According to ML-r2SCAN+rVV10 with HSE06 band edges, Cu (111) on an α-cristobalite-structured SiO₂ (001) substrate has a Φ_Bn of 3.45 eV.